Estimates, from a fitted model

For each compound: ML-estimated band gap energy [electron volts]; ML-estimated enthalpy of formation ΔH_f [eV/atom]
Sc2SeO2 | 2.65, -3.3
Mo0.69W0.31S0.4Se1.6 | 1.70, -0.77
AlSb4Te3 | 0.57, -0.22
monoclinic Cs7Mn4Te8 (C2/c) | 2.51, -1.0
AlIn2Ag3Se6 | 1.67, -0.55
CaMn6.94Co0.06O12 | 1.28, -2.2
monoclinic Ca2NiSeO6 (C2/m) | 3.65, -2.1
KAl3S2O6F6 | 7.77, -2.8
Te3Se4 | 1.09, -0.03
CuInS0.49Se1.51 | 1.10, -0.54
LaTbS3 | 2.19, -2.4
YbCl0.95Br0.05O | 4.78, -3.3
Sn9As2P2O15 | 2.55, -1.6
PdNF | 1.69, -0.44
Rb2BeGe3O8 | 5.32, -2.2
MnCu2HgS4 | 1.04, -0.46